Estimated by a model fitted to DFT

Calculations on a film of Ti₂GaN(0001) on PrH₂(111) with ML-r2SCAN+rVV10 yield a work of separation W_sep of 2.41 J/m².